- monoclinic PuPtNi2O6 [No. 12]: ML-r²SCAN distance to the next valence band of its spin 0.175 eV
- spinel manganese gallate: ML-r²SCAN hole polaron binding 296 meV